Output of a DFT surrogate for materials that may not exist (not first-principles results)

Calculations on a single antimony impurity atom in Pt with ML-DFT (r2SCAN) yield a heat of solution from its element of -0.57 eV. Calculations on TiS3 monolayer contacted by Pb(111) with ML-r²SCAN+rVV10 yield a unrelaxed work of separation of 0.50 J/m². With ML-DFT (r2SCAN), we obtain for a (011)-oriented surface of O4SbSc in No. 14 an ionization potential of 7.83 eV. With ML-DFT (r2SCAN), we obtain for Al and Li on each other's sites in Li9Al10O19 in R3 (charge: 0) an energy to exchange two nearby atoms of 1.40 eV. With ML-DFT (r2SCAN), we obtain for InAlP2(001) with a ZrZn overlayer an interface energy of -0.47 J/m². With ML-r²SCAN+rVV10, we obtain for MgVCdTe2S4 in Pnnm (at 300 K) an isotopically pure lattice thermal conductivity of 2.03 W/(m K). Calculations on the SiGe (Ge content 93.75%)–Ge heterointerface, strained to Si (001) with ML-HSE06 + spin-orbit coupling (remark: this method failed a lab check) yield an electron barrier from the first layer into the second of 0.03 eV. With ML-r²SCAN+rVV10, we obtain for Bi3Eu5F in No. 140 (remark: without LO-TO splitting) a top optical phonon of 221 cm⁻¹.